Predictions of a model fitted to DFT for materials that may not exist:

ML-DFT (r2SCAN) run on Al2 Cr1 Mn9 in P4/mmm finished: mean ε2 over 800–2500 nm (interband only, no Drude term) = 31.5